Machine-learned estimates follow: all values approximate what the named method would give, and none is a calculation or measurement. Some random noise has been added.

The bulk-to-interface segregation energy obtained with ML-predicted r2SCAN meta-GGA for aluminum on the Si sublattice at the junction of ScNiSi and Si(100) (remark: an idealized interface) is -1.3 eV.
Using ML-predicted r2SCAN meta-GGA, we find that the interfacial dopant segregation energy for iron at an interstitial site at the interface of VRh on Si(100) (remark: an idealized interface) is -2.0 eV.
At the ML-predicted r2SCAN meta-GGA level, the dopant segregation energy for an extra zinc atom between lattice sites at the buried interface of Co (hcp)-covered SiGe(110) (remark: an idealized interface) is -2.4 eV.
Turning to the Fe_i defect at the a-Sc0.8Y0.2O1.5/Si(100) interface (remark: an idealized interface; a learned potential made the glass), the ML-predicted r2SCAN meta-GGA best-site segregation energy amounts to -0.5 eV.
The ML-predicted r2SCAN meta-GGA prediction for the bulk-to-interface transfer energy (dopant energy at the best interface site minus that in the semiconductor) of a substitutional beryllium atom where Er (hcp) meets Si(100) (remark: an idealized interface) is -1.89 eV.
In this work, the segregation energy (energy change on moving the dopant from inside the semiconductor to its most stable interface site) for the In (body-centred tetragonal)/Si(110) interface with a substitutional arsenic atom (remark: an idealized interface) at the ML-predicted r2SCAN meta-GGA level is about -1.3 eV.
Here the segregation energy for the NiSi2/Ge(100) interface with an interstitial chromium atom (remark: an idealized interface) is given by ML-predicted r2SCAN meta-GGA as -3.87 eV.
